Compound	Symmetry	Case	Functional	Remark	Result
NaAg₂NpCl₆	C2/m, No. 12	-	ML-r2SCAN+rVV10	-	CBM effective mass 2.70 m_e
amorphous Ge29Te12Si59	-	-	an ML model of a learned potential	-	specific mass 4.15 g/cm³
CsMgOs₄O₂As₂	P4/mmm, No. 123	-	ML-r2SCAN	-	bulk elastic modulus 86 GPa
MnZr2TaO8	C2/m	-	ML-r2SCAN	-	predicted band gap Eg 1.22 eV
amorphous Ta76Y24 oxide	-	-	ML-r2SCAN	a learned potential made the glass	zero-frequency dielectric constant 18.7
hexagonal CuI (0001)A covered by Ba₂TiSi₂O₈ (100)	-	-	ML-r2SCAN+rVV10 with HSE06 band edges	-	band offset VBM(Ba₂TiSi₂O₈) − VBM(CuI) -3.39 eV
MgGa₃Se₄	P6₃mc, No. 186	-	ML-r2SCAN	-	shear elastic modulus 15.3 GPa
AuAlSeS	I2₁2₁2₁, No. 24	-	ML-r2SCAN	-	κL (avg., isotopically pure, 300 K, r2SCAN-BTE) 1.73 W/(m K)
Na₆FeO₄	P6₃mc, No. 186	-	ML-r2SCAN	-	CBM effective mass 0.46 m_e
ZnCN₂ (110) covered by SrBi₂O₄ (100)	-	-	ML-r2SCAN+rVV10 with HSE06 band edges	-	band offset VBM(SrBi₂O₄) − VBM(ZnCN₂) 0.32 eV
KTaₓNb₁₋ₓO₃ (x = 0.75)/La₀.₅Y₀.₅Sc₀.₇₅In₀.₂₅O₃ heterojunction, coherently strained to (001)-oriented GdScO₃	-	-	an ML model of a dielectric-dependent hybrid+SOC	this method failed a lab check	band offset CBM(La₀.₅Y₀.₅Sc₀.₇₅In₀.₂₅O₃) − CBM(KTa₀.₇₅Nb₀.₂₅O₃) 3.11 eV
Sr₈As₄Br₃F	R3̄m, No. 166	neutral Sr-site vacancy, Sr-rich chemical potentials	ML-r2SCAN+rVV10	-	formation energy 4.32 eV
InAs–Y₂O₃ interface	-	-	ML-r2SCAN with hybrid band edges	a learned potential made the glass; this method failed a lab check	conduction band offset (Y₂O₃ relative to InAs) 3.05 eV
LiHg₂GaTe₄	I4̄, No. 82	substitutional La impurity at the Hg site	ML-HSE06	further charges may be stable	(0/+) defect level above the top of the valence band 1.23 eV
BaSr₃Ge₈O₂₀	P1̄, No. 2	-	ML-r2SCAN+rVV10	-	heat of formation -2.31 eV per atom
La₈Bi₇H₁₆IO₁₆	Cm, No. 8	-	ML-r2SCAN	-	predicted band gap Eg 1.34 eV